Surrogate-model predictions

- Pt(100) deposited on CuAu(110): estimated r2SCAN+rVV10 work of separation 3.7 J m-2
- FeNi3(111) deposited on rhombohedral Al2O3(0001): estimated r2SCAN+rVV10 (remark: this method failed a lab check: work of separation) work of separation 1.3 J m-2
- Nb4O5(201) deposited on Rh2P(111): estimated r2SCAN+rVV10 work of separation 2 J m-2
- Fe4N(100) deposited on CaMoO4(101): estimated r2SCAN+rVV10 (remark: this method failed a lab check: work of separation) work of separation 1.2 J m-2
- Ir(100) deposited on LaZn(111): estimated r2SCAN+rVV10 work of separation 4.3 J m-2
- SrS(100) deposited on KO(010): estimated r2SCAN+rVV10 work of separation 0.4 J m-2
- Fm-3m Ir(110) on P42/mnm Ti2N(210): estimated r2SCAN+rVV10 work of separation 5.3 J m-2
- LiZn(110) deposited on In(001): estimated r2SCAN+rVV10 work of separation 1.5 J m-2
- Pd7Se2(10-1) deposited on NaAlF4(010): estimated r2SCAN+rVV10 (remark: this method failed a lab check: work of separation) work of separation 0.4 J m-2
- Au(111) deposited on NaTmS2(0001): estimated r2SCAN+rVV10 (remark: this method failed a lab check: work of separation) work of separation 0.5 J m-2
- Co2MnSi(110) deposited on NbTe4(100): estimated r2SCAN+rVV10 work of separation 1.4 J m-2
- Fm-3m K2O(110) on P63mc ZnO(0001)A: estimated r2SCAN+rVV10 work of separation 1.5 J m-2